Predictions of a model fitted to DFT.

Formula; Space group; Case; Theory; Remark; Result
Ti(0001) deposited on MgF2(110), fit 3; -; -; ML-r2SCAN+rVV10 with HSE06 band edges; this method failed a lab check; φBn 2.31 eV
C14H15IO4S; P-1; (01-1) surface, from the bulk band edges; ML-r2SCAN; -; E_vac − E_VBM 5.67 eV
Cu3Ho2RbS5; Pc; -; ML-r2SCAN; -; ε_elec from r2SCAN 6.86
ReCo2V(0001) surface; R-3m; -; ML-RPBE; -; DFT (RPBE) adsorption energy for H* -0.58 eV
Cs2SnCl6; P21/c; -; ML-r2SCAN+rVV10; without LO-TO splitting; top zone-centre optical mode 309 cm^-1
amorphous Si72Y17Sc11 oxynitride with 29% N; -; -; ML-r2SCAN; a learned potential made the glass; formation energy E_f -2.54 eV atom⁻¹
Rb2HgO2; I4/mmm; C on O's site; ML-HSE06; further charges may be stable; (+/0) defect level above the top of the valence band 1.77 eV
Al4GeSe3O14; P31m; -; ML-r2SCAN; -; r2SCAN-BTE orientationally averaged lattice thermal conductivity at 300 K in the isotopically pure limit 10.1 W/m·K
TiLi11Sb5; Cm; -; ML-r2SCAN; -; static dielectric constant κ 17.5
amorphous Ge19Sb10Te71; -; -; ML-r2SCAN; a learned potential made the glass; DC dielectric constant 33.5
R-3m RbYS2(10-11) on Fm-3m CaS(100); -; -; ML-r2SCAN+rVV10 with HSE06 band edges; -; valence band offset Ev(RbYS2) − Ev(CaS) -0.43 eV
half-Heusler RuTaSb; -; Ge_Sb, in the growth that favours it most; ML-r2SCAN with HSE06 band edges; further charges may be stable; formation energy with the Fermi level at midgap 0.36 eV
iridium; Fm-3m; Zn as a dilute alloying solute; ML-r2SCAN; -; enthalpy of solution from the pure element -0.20 eV
amorphous Nb24Se35Te41; -; -; ML-r2SCAN+rVV10; a learned potential made the glass; ΔEf -0.37 eV atom⁻¹
interface between Cu(001) and fluorite-structured CeO2(110); -; -; ML-r2SCAN+rVV10 with HSE06 band edges; -; φBn 0.91 eV
α-W(110) deposited on NaCl(100); -; -; ML-r2SCAN+rVV10 with HSE06 band edges; this method failed a lab check; φBn 2.24 eV
Nb(110) deposited on cubic GeTe(100); -; -; ML-r2SCAN+rVV10 with HSE06 band edges; this method failed a lab check; φBn 0.33 eV
Cr3MnK3Cl11; C2/c; -; ML-r2SCAN+U+rVV10 and HSE06; -; static dielectric constant κ 6.9
CuIr3Y2Si4; P-4m2; -; ML-r2SCAN; -; E_form -0.96 eV atom⁻¹
NiTi6Ge10; P-4m2; -; ML-r2SCAN; -; K0 128 GPa
PbTiO3/YxBi1−xScO3 (x = 0.5) heterojunction on Ba0.5Pb0.5TiO3(001); -; -; an ML model of a dielectric-dependent hybrid + SOC; this method failed a lab check; conduction band offset Ec(Y0.5Bi0.5ScO3) − Ec(PbTiO3) 1.72 eV
PtCu2; R-3m; -; ML-r2SCAN; -; K0 196 GPa
amorphous Ge0.6Al0.4O1.035N0.51; -; -; ML-r2SCAN with HSE06's shift; "a learned potential made the glass; this method failed a lab check"; estimated Tauc gap energy ET 3.84 eV
Ag2F(10-10) deposited on ScTaO4(010); -; -; ML-r2SCAN+rVV10 with HSE06 band edges; this method failed a lab check; φBn 2.88 eV